These calculated values have been blurred a little, so none is exact

Crystal  Space group  System  Theory  Remark  Result
wurtzite GaN  P63mc  F on N's site next to In on Ga's site  approximate HSE  -  transition level above valence band (+2/0) 2.05 eV
monoclinic HfO2  P21/c  S on O's site next to interstitial H  approximate HSE  S_O–H_i(+5) may not be converged; a level of S_O–H_i may be missing  transition level above valence band (+5/+3) 1.84 eV
alpha-Al2O3  R-3c  Ga on Al's site next to Ga on Al's site  approximate HSE  -  binding energy (positive if they attract) (between neutral defects) -0.04 eV